| Crystal | Space group | Method | Predicted band gap [eV] |
|---|---|---|---|
| Ca2Au4Ga3 | C2/m | ML-r2SCAN meta-GGA | 0.0 |